Estimates, from a fitted model

Table. ML-estimated formation enthalpy [eV per atom].
NaNd₆IO₁₁, -3.22
Be₂Si, -0.08
Li₁₃Ge₄, -0.36
arsenic monoxide (AsO), -1.04
GdCo₀.₂Mn₀.₈O₂.₉₆₈, -2.92
FeH₂SeO₅, -1.13
Sm₀.₇₅La₀.₂₅F₁.₉, -3.92
S0.0276Te0.8924Zn, -0.62
Br₃Cs, -1.11
CuHgSeO, -0.40
Cs₃ScBr₆, -2.10
hafnium phosphide (HfP), -1.44
ScMoC₄ (space group I4₁/amd), -0.23
C₂CaO₆Zn, -2.10
Sr₄Li₆Cu₃Ge₅, -0.45
EuMg, -0.15
CsSnCl₂.₆₈Br₀.₃₂, -1.60
EuTl₃O₃, -1.60
gallane (GaH₃), 0.17
RbSn10, -0.13
Ag₁.₇Cu₀.₃Se, -0.16
Rb₂NaSmCl₆ (space group Fm-3m), -2.43
GeAl₃ (space group P4₂/mnm), -0.06
Ca2TiFe2O7, -2.73
Li₅TbPd₂O₈, -1.91
FeTeH₂O₅, -1.26
Bi₃As₂OF₁₇, -2.27
Ba₁₃Cr₂W₃O₂₈, -2.85
Fe(SbTe2)2, -0.15
BiS₀.₀₇Se₀.₉₃I (space group Pnma), -0.36
LaFeSe₃, -1.35
BaZn₂N₂ (space group P-3m1), -0.46